{"compound": "trigonal chromium(III) sulfide", "method": "ML-r2SCAN", "remark": "without LO-TO splitting", "maximum zone-center phonon frequency (no LO-TO splitting) [cm-1]": 378}
{"compound": "Fe2B/AlN(0001) Schottky contact", "method": "ML-r2SCAN with HSE06 band edges", "remark": "this method failed a lab check", "Schottky barrier to the conduction band [eV]": 2.68}
{"compound": "Cs1 Ga1 Sb4(103) slab", "space_group": "Pnma", "method": "ML-r2SCAN+rVV10", "specific surface energy [J/m²]": 0.53}
{"compound": "Ba1 Nb1 O8 V2", "space_group": "C2/m", "method": "ML-r2SCAN+U", "predicted VBM–CBM gap [eV]": 0.00}